Surrogate-model predictions for known or invented materials:

## HfSi on an amorphous Al₂O₃ substrate, interfacial oxygen 4.5 nm⁻²
ML-r2SCAN results
remark: a learned potential made the glass
unrelaxed work of separation: 2.69 J/m²

## Cd3Tl on amorphous HfO2
ML-r2SCAN results
remark: a learned potential made the glass
unrelaxed work of separation: 0.44 J/m²

## Co₃Ru on an amorphous HfO₂ substrate, interfacial oxygen 4.5 nm⁻²
ML-r2SCAN results
remark: a learned potential made the glass
unrelaxed work of separation: 2.46 J/m²

## crystalline NbN on an amorphous HfSiO₄ substrate
ML-r2SCAN results
remark: a learned potential made the glass
unrelaxed work of separation: 1.34 J/m²

## largely disordered TaY on an amorphous Al₂O₃ substrate
ML-r2SCAN results
remark: a learned potential made the glass
unrelaxed work of separation: 4.37 J/m²

## largely disordered AgBa on an amorphous ZrO₂ substrate, interfacial oxygen 4.5 nm⁻²
ML-r2SCAN results
remark: a learned potential made the glass
unrelaxed work of separation: 2.98 J/m²

## Re₃Ga on an amorphous SiO₂ substrate
ML-r2SCAN results
remark: a learned potential made the glass
unrelaxed work of separation: 0.41 J/m²

## largely disordered Tl₃Mg on an amorphous Al₂O₃ substrate
ML-r2SCAN results
remark: a learned potential made the glass
unrelaxed work of separation: 0.91 J/m²

## MnSi₃ on an amorphous HfO₂ substrate, interfacial oxygen 4.5 nm⁻²
ML-r2SCAN results
remark: a learned potential made the glass
unrelaxed work of separation: 2.98 J/m²

## Au3Pd on amorphous HfSiO4 with 2 O/nm² between them
ML-r2SCAN results
remark: a learned potential made the glass
unrelaxed work of separation: 1.11 J/m²

## crystalline Nb₃Ta on an amorphous HfSiO₄ substrate
ML-r2SCAN results
remark: a learned potential made the glass
unrelaxed work of separation: 2.30 J/m²

## NiTl on amorphous ZrO2 with 7 O/nm² between them
ML-r2SCAN results
remark: a learned potential made the glass
unrelaxed work of separation: 1.95 J/m²

## Tc₃Ir on an amorphous HfO₂ substrate, interfacial oxygen 7 nm⁻²
ML-r2SCAN results
remark: a learned potential made the glass
unrelaxed work of separation: 2.55 J/m²

## Bi₃Sr on an amorphous HfO₂ substrate, interfacial oxygen 4.5 nm⁻²
ML-r2SCAN results
remark: a learned potential made the glass
unrelaxed work of separation: 2.73 J/m²

## CoPd on an amorphous HfSiO₄ substrate
ML-r2SCAN results
remark: a learned potential made the glass
unrelaxed work of separation: 0.77 J/m²

## In₃Al on an amorphous ZrO₂ substrate
ML-r2SCAN results
remark: a learned potential made the glass
unrelaxed work of separation: 0.99 J/m²